Estimates, from a fitted model

compound | ML-estimated band-gap energy [electron volts]
Ni₀.₀₁₀₈Ir₀.₅₈Rh₀.₃₄₉₂Se₂: 0.65
Sm₃GeS₆Cl: 2.66
BaAg2SiS4 (I-42m): 2.39
Bi₂Se₀.₉₈Si₀.₀₁₄₈S₀.₇₂₅₂Te₁.₂₂: 0.34
Mg₀.₅₃Zn₀.₄₇O: 4.65
CsLu₅Se₈: 1.72
K5GeAs3 (P21/c): 1.09
Pb₀.₃Sr₀.₇S: 2.19